Approximate values from a learned model for real and hypothetical materials.

amorphous K53Ba47 oxide by ML-r2SCAN+rVV10 (remark: a learned potential made the glass) → formation energy per atom -2.06 eV per atom
amorphous Zn34Ga34Sn19In13 oxide by ML-r2SCAN+rVV10 (remark: a learned potential made the glass) → formation energy per atom -1.79 eV per atom
glassy Fe₆₉Ga₂₂P₉ by ML-r2SCAN meta-GGA (remark: a learned potential made the glass) → formation energy per atom -0.03 eV per atom
S₂₈Se₃₈W₃₄ glass by ML-r2SCAN+rVV10 (remark: a learned potential made the glass) → formation energy per atom -0.51 eV per atom